A: Bi2 Cl1 In1 O4 has an ML-estimated bandgap of 2.39 electron volts.

A: CoRh2 has an ML-estimated formation energy of 0.21 eV atom⁻¹.

A: Cd0.75Zn0.25Cu2P2S6 has an ML-estimated bandgap of 2.40 electron volts.

A: H4C6SeN3O3F9 (P21/c, #14) has an ML-estimated formation energy of -0.88 eV atom⁻¹.

A: Ag2 C4 N4 Zn1 has an ML-estimated modulus of elasticity of 19.5 GPa.

A: BaZn0.97Cd0.03F4 (barium zinc cadmium fluoride) has an ML-estimated bandgap of 7.24 electron volts.

A: Sb1.9As0.1Te3 has an ML-estimated ionisation energy of 4.49 eV.

A: Pd0.3Cu2.7O4 has an ML-estimated polycrystalline bulk modulus of 160 GPa.